Machine-learning estimates, not calculations

ML-predicted r2SCAN+rVV10 gives ZrN(100) on Ca4Bi2O(001) (remark: this method failed a lab check: work of separation) a separation work of 0.89 J m-2.
ML-predicted r2SCAN+rVV10 predicts that CaH2(011) on ZnAs(010) has a separation work of 1.32 J m-2.
ML-predicted r2SCAN+rVV10 predicts that TmAu(100) on HfSe3(001) (remark: this method failed a lab check: work of separation) has a separation work of 2.48 J m-2.
ML-predicted r2SCAN+rVV10 gives Pd(111) on TaSi2(0001) (C40 structure) (remark: this method has passed no lab check, and failed one on pairs that react) an ideal work of separation (W_sep) of 4.5 J m-2.
ML-predicted r2SCAN+rVV10 predicts that a Cu3Au(111)/Mo-terminated A15-type Mo3Si(110) stack (remark: this method has passed no lab check, and failed one on pairs that react) has an ideal work of separation (W_sep) of 3.94 J m-2.
ML-predicted r2SCAN+rVV10 predicts that Nb5Te4(100) on Ir2Si(010) has a separation work of 1.3 J m-2.
ML-predicted r2SCAN+rVV10 gives TiRu(110) on YSi(001) a separation work of 2.96 J m-2.
ML-predicted r2SCAN+rVV10 gives Rb2S3(100) on GaSb(110) a separation work of 0.64 J m-2.
ML-predicted r2SCAN+rVV10 predicts that ScPd3(111) on SnS2(0001) (remark: this method failed a lab check: work of separation) has a separation work of 1.46 J m-2.
ML-predicted r2SCAN+rVV10 predicts that Pnma CoB(001) on R32 Ni3Se2(01-12) has a separation work of 2.66 J m-2.
ML-predicted r2SCAN+rVV10 gives ZrSi2(010) on BaNb7O9(001) a separation work of 1.9 J m-2.
ML-predicted r2SCAN+rVV10 gives P4/mbm Nb3B2(100) on Fm-3m Cu(110) a separation work of 3.55 J m-2.
ML-predicted r2SCAN+rVV10 predicts that Pm-3m TmAu(110) on Fddd Ag2SeO4(011) (remark: this method failed a lab check: work of separation) has a separation work of 2.8 J m-2.
ML-predicted r2SCAN+rVV10 gives ZrTe3(10-1) on FeCo(110) a separation work of 2.06 J m-2.
ML-predicted r2SCAN+rVV10 gives Pt(111) on Al4CO4(110) (remark: this method failed a lab check: work of separation) a separation work of 1.14 J m-2.
ML-predicted r2SCAN+rVV10 predicts that an Ag(111)/lithium niobate-type LiTaO3(11−20) stack (remark: this method failed a lab check: a work of adhesion's change between two substrates) has an ideal work of separation (W_sep) of 0.68 J m-2.
ML-predicted r2SCAN+rVV10 gives a V(110)/C-terminated antiperovskite-type Ti3AlC(111) stack (remark: this method has passed no lab check, and failed one on pairs that react) an ideal work of separation (W_sep) of 5.46 J m-2.
ML-predicted r2SCAN+rVV10 gives CdF2(111) on Ca3VN3(001) a separation work of 2 J m-2.
ML-predicted r2SCAN+rVV10 predicts that Pd2Si(11-21) on tetragonal MoO2(100) has a separation work of 1.45 J m-2.
ML-predicted r2SCAN+rVV10 gives LaCuO3(10-14) on Pt(110) a separation work of 2.37 J m-2.
ML-predicted r2SCAN+rVV10 gives Pm-3m YZn(100) on P41212 SiO2(001) (remark: this method failed a lab check: work of separation) a separation work of 3.33 J m-2.
ML-predicted r2SCAN+rVV10 predicts that CoSi(111) on AlB2-type YSi2(10-11) has a separation work of 3.24 J m-2.
ML-predicted r2SCAN+rVV10 predicts that CoSi(110) on Pt2B(0001) has a separation work of 3.5 J m-2.
ML-predicted r2SCAN+rVV10 predicts that Mo2B(001) on Pd3Te2(010) has a separation work of 3.44 J m-2.